Q: What does ML-r2SCAN with hybrid band edges give for amorphous Tm0.9Ga0.1O1.5 on InGaSb2 (remark: a learned potential made the glass; this method failed a lab check; 4f levels left out)?
A: The conduction band offset (Tm0.9Ga0.1O1.5 relative to InGaSb2) is 2.65 eV.

Q: What does ML-r2SCAN with hybrid band edges give for a-Tm0.6Si0.4O1.7 deposited on GaN (remark: a learned potential made the glass; this method failed a lab check; 4f levels left out)?
A: The conduction band offset (Tm0.6Si0.4O1.7 relative to GaN) is 2.56 eV.

Task: estimate the ML-r2SCAN with hybrid band edges result for amorphous Si0.9Al0.1N1.3 on InP (remark: a learned potential made the glass; this method failed a lab check).
Answer: conduction band offset (Si0.9Al0.1N1.3 relative to InP) 2.51 eV

Task: estimate the ML-r2SCAN with hybrid band edges result for a-Al0.8Hf0.2O1.6 deposited on GaAs (remark: a learned potential made the glass; this method failed a lab check).
Answer: conduction band offset (Al0.8Hf0.2O1.6 relative to GaAs) 2.34 eV

Task: estimate the ML-r2SCAN with hybrid band edges result for a-Ti0.6Dy0.4O1.8 deposited on 4H-SiC (remark: a learned potential made the glass; this method failed a lab check; 4f levels left out).
Answer: conduction band offset (Ti0.6Dy0.4O1.8 relative to 4H-SiC) -0.28 eV

Task: estimate the ML-r2SCAN with hybrid band edges result for amorphous P0.6Al0.4O2.1 on monolayer MoS2 (remark: a learned potential made the glass; this method failed a lab check).
Answer: conduction band offset (P0.6Al0.4O2.1 relative to MoS2) 2.92 eV

Task: estimate the ML-r2SCAN with hybrid band edges result for amorphous Ba2Nb2O7 on GaN (remark: a learned potential made the glass; this method failed a lab check).
Answer: conduction band offset (Ba2Nb2O7 relative to GaN) 1.63 eV

Task: estimate the ML-r2SCAN with hybrid band edges result for a-Ga0.9Y0.1O0.91N0.39 deposited on 1L-MoS2 (remark: a learned potential made the glass; this method failed a lab check).
Answer: conduction band offset (Ga0.9Y0.1O0.91N0.39 relative to MoS2) 0.57 eV

Q: What does ML-r2SCAN with hybrid band edges give for a-Si2Ga2O7 deposited on GaN (remark: a learned potential made the glass; this method failed a lab check)?
A: The conduction band offset (Si2Ga2O7 relative to GaN) is 2.03 eV.

Q: What does ML-r2SCAN with hybrid band edges give for a-La0.8Hf0.2O1.37N0.15 deposited on Ge (remark: a learned potential made the glass; this method failed a lab check)?
A: The conduction band offset (La0.8Hf0.2O1.37N0.15 relative to Ge) is 2.38 eV.

Q: What does ML-r2SCAN with hybrid band edges give for a-Hf0.7Ta0.3O2.15 deposited on InAlAs2 (remark: a learned potential made the glass; this method failed a lab check)?
A: The conduction band offset (Hf0.7Ta0.3O2.15 relative to InAlAs2) is 1.48 eV.

Q: What does ML-r2SCAN with hybrid band edges give for a-Ga0.9Si0.1O1.13N0.28 deposited on GaN (remark: a learned potential made the glass; this method failed a lab check)?
A: The conduction band offset (Ga0.9Si0.1O1.13N0.28 relative to GaN) is 0.51 eV.

Q: What does ML-r2SCAN with hybrid band edges give for a-NdO1.09N0.27 deposited on Ge (remark: a learned potential made the glass; this method failed a lab check; 4f levels left out)?
A: The conduction band offset (Nd1O1.09N0.27 relative to Ge) is 1.69 eV.

Task: estimate the ML-r2SCAN with hybrid band edges result for a-Sn0.9Sc0.1O1.95 deposited on 4H-SiC (remark: a learned potential made the glass; this method failed a lab check).
Answer: conduction band offset (Sn0.9Sc0.1O1.95 relative to 4H-SiC) -1.85 eV

Q: What does ML-r2SCAN with hybrid band edges give for amorphous Y0.6Ti0.4O1.7 on GaN (remark: a learned potential made the glass; this method failed a lab check)?
A: The conduction band offset (Y0.6Ti0.4O1.7 relative to GaN) is 1.19 eV.

Q: What does ML-r2SCAN with hybrid band edges give for a-Si0.8Be0.2O1.8 deposited on GaSb (remark: a learned potential made the glass; this method failed a lab check)?
A: The conduction band offset (Si0.8Be0.2O1.8 relative to GaSb) is 3.93 eV.

Q: What does ML-r2SCAN with hybrid band edges give for a-Ga2Sn2O7 deposited on GaN (remark: a learned potential made the glass; this method failed a lab check)?
A: The conduction band offset (Ga2Sn2O7 relative to GaN) is -0.77 eV.

Q: What does ML-r2SCAN with hybrid band edges give for a-Si0.7Ca0.3O1.7 deposited on 4H-SiC (remark: a learned potential made the glass; this method failed a lab check)?
A: The conduction band offset (Si0.7Ca0.3O1.7 relative to 4H-SiC) is 2.27 eV.

Task: estimate the ML-r2SCAN with hybrid band edges result for a-ZnZrO3 deposited on 1L-MoS2 (remark: a learned potential made the glass; this method failed a lab check).
Answer: conduction band offset (ZnZrO3 relative to MoS2) 1.93 eV

Q: What does ML-r2SCAN with hybrid band edges give for amorphous Ti0.6Ca0.4O1.16P0.29 on GaN (remark: a learned potential made the glass; this method failed a lab check)?
A: The conduction band offset (Ti0.6Ca0.4O1.16P0.29 relative to GaN) is 1.21 eV.

Task: estimate the ML-r2SCAN with hybrid band edges result for amorphous Ge0.8Ga0.2O1.9 on InAs (remark: a learned potential made the glass; this method failed a lab check).
Answer: conduction band offset (Ge0.8Ga0.2O1.9 relative to InAs) 2.06 eV

Q: What does ML-r2SCAN with hybrid band edges give for a-Hf0.9Si0.1O2 deposited on 4H-SiC (remark: a learned potential made the glass; this method failed a lab check)?
A: The conduction band offset (Hf0.9Si0.1O2 relative to 4H-SiC) is 1.08 eV.

Task: estimate the ML-r2SCAN with hybrid band edges result for amorphous Al2Ge2O7 on Si (remark: a learned potential made the glass; this method failed a lab check).
Answer: conduction band offset (Al2Ge2O7 relative to Si) 0.75 eV

Task: estimate the ML-r2SCAN with hybrid band edges result for amorphous La0.6Y0.4O0.91N0.39 on Si (remark: a learned potential made the glass; this method failed a lab check).
Answer: conduction band offset (La0.6Y0.4O0.91N0.39 relative to Si) 0.84 eV